formula  space group  functional  remark  result
Cs2KPuCl6  P21/c, #14  ML-HSE06  -  estimated band gap 3.80 eV
BaxPb1−xSnO3 (x = 0.5)/CaHfO3 heterojunction on a (001) LaInO3 substrate  -  an ML model of a dielectric-dependent hybrid+SOC  this method failed a lab check  electron barrier from the first layer into the second 3.24 eV
AlxGa1−xSb (x = 0.25)/AlAs1−xSbx (x = 0.5625) heterojunction on a (110) GaAs0.1875Sb0.8125 substrate  -  ML-HSE06+SOC  this method failed a lab check  hole barrier from the first layer into the second 0.67 eV
melt-quenched amorphous GaZnSnOx (Ga:Zn:Sn = 62:21:17)  -  ML-r²SCAN+rVV10  a learned potential made the glass  density 5.61 g/cm³